Machine-learning estimates, not calculations

rutile (TiO2), Al on Ti's site next to Hf on Ti's site by ML-predicted HSE06 → binding energy (positive if they attract) (Al_Ti(-1) + Hf_Ti(0) → Al_Ti–Hf_Ti(-1)) -0.05 eV